* amorphous Al$_{0.58}$B$_{0.36}$La$_{0.06}$O$_{1.054}$N$_{0.297}$: ML-r2SCAN+rVV10 (remark: a learned potential made the glass) formation energy -2.59 eV/atom
* amorphous In48Hf36Zn16 oxide: ML-r2SCAN+rVV10 (remark: a learned potential made the glass) formation energy -2.53 eV/atom
* amorphous Ga$_{28}$As$_{10}$Se$_{62}$ (at.%): ML-r2SCAN+rVV10 (remark: a learned potential made the glass) formation energy -0.42 eV/atom
* amorphous Ni56Ta26Cu18: ML-DFT (r2SCAN) (remark: a learned potential made the glass) formation energy -0.07 eV/atom
* amorphous Ga49Ta46Mg5 oxide: ML-r2SCAN+rVV10 (remark: a learned potential made the glass) formation energy -2.58 eV/atom
* amorphous (SiO$_2$)$_{0.63}$(K$_2$O)$_{0.253}$(B$_2$O$_3$)$_{0.116}$: ML-r2SCAN+rVV10 (remark: a learned potential made the glass) formation energy -2.72 eV/atom
* amorphous Si$_{57}$C$_{14}$N$_{29}$ (at.%, 2.610 g/cm3): ML-r2SCAN+rVV10 (remark: a learned potential made the glass) formation energy -0.35 eV/atom
* amorphous (ZrO$_2$)$_{0.514}$(HfO$_2$)$_{0.369}$(La$_2$O$_3$)$_{0.117}$: ML-r2SCAN+rVV10 (remark: a learned potential made the glass) formation energy -3.73 eV/atom
* amorphous (SiO$_2$)$_{0.605}$(La$_2$O$_3$)$_{0.235}$(TiO$_2$)$_{0.111}$(BaO)$_{0.049}$: ML-r2SCAN+rVV10 (remark: a learned potential made the glass) formation energy -3.37 eV/atom
* amorphous (Ta$_2$O$_5$)$_{0.527}$(TiO$_2$)$_{0.336}$(HfO$_2$)$_{0.137}$: ML-r2SCAN+rVV10 (remark: a learned potential made the glass) formation energy -3.14 eV/atom
* amorphous Zr46Nb29Si20Hf5 oxide: ML-r2SCAN+rVV10 (remark: a learned potential made the glass) formation energy -3.26 eV/atom
* amorphous (SrO)$_{0.6}$(SiO$_2$)$_{0.289}$(Nb$_2$O$_5$)$_{0.111}$: ML-r2SCAN+rVV10 (remark: a learned potential made the glass) formation energy -3.20 eV/atom